The following values are all machine-learning estimates of the named functional's results, rather than calculations or measurements. Some random noise has been added.

Entry for the complex formed by a Si dopant on an O site and Ni at an interstitial site in rutile GeO2: ML-estimated hybrid DFT (HSE06) binding energy (positive if they attract) (between neutral defects) = 3.24 eV.
What does ML-estimated hybrid DFT (HSE06) give for the binding energy (positive if they attract) (between neutral defects) of a Sc substitutional on Zn complexed with an Au substitutional on Zn in GaInO4Zn (P2/m, no. 10, alloy in an ordered configuration)? 2.09 eV.
If ML-estimated hybrid DFT (HSE06) is used for C on Si's site next to Sb on O's site in HfSiO4 (I41/amd), the resulting pair binding energy (> 0 is attractive) for neutral pair from neutral constituents is 2.1 eV.
The table lists the ML-estimated hybrid DFT (HSE06) binding energy E$_b$ (neutral defects, > 0 is attractive) for the Li$_\text{B}$-Bi$_\text{N}$ complex in h-boron nitride (P6$_3$/mmc) as 5.0 eV.
For the (Mo$_\text{i}$ + Sc$_\text{i}$) complex in cuprite (Cu$_{2}$O), the ML-estimated hybrid DFT (HSE06) binding energy of the complex for neutral defects (energy cost of separating the pair) is 2.0 eV.
Next is a pair made of an interstitial Ru atom and O-site P in cuprite dicopper oxide, where ML-estimated hybrid DFT (HSE06) puts the binding energy (positive if they attract) (between neutral defects) at 2.1 eV.
In the case of a B–Hf defect pair (B_Y–Hf_i) in C-type yttrium oxide, the E_bind (positive means attraction) for neutral pair from neutral constituents from ML-estimated hybrid DFT (HSE06) is about 3.7 eV.
The binding energy (energy released on pairing) for neutral pair from neutral constituents that ML-estimated hybrid DFT (HSE06) assigns to the complex formed by a lanthanum monovacancy and a silicon-for-aluminum substitution in rhombohedral perovskite lanthanum aluminum oxide is 3.7 eV.
The value we adopt for the ML-estimated hybrid DFT (HSE06) binding energy (positive if they attract) (between neutral defects) of a complex of a Sb substitutional on O and a vanadium substitutional on Zr in monoclinic zirconium oxide (P2₁/c) is 4.52 eV.
In the ML-estimated hybrid DFT (HSE06) description of Br on Se's site next to interstitial W in 2H-WSe2 (P63/mmc), the E_bind for neutral pair from neutral constituents (energy cost of separating the pair) is -0.2 eV.
